crystal	symmetry	system	functional	ionization potential [eV]
CuGa2AsS2 (0 0 1)	I-4m2	from the bulk band edges	ML-HSE06 hybrid DFT	5.3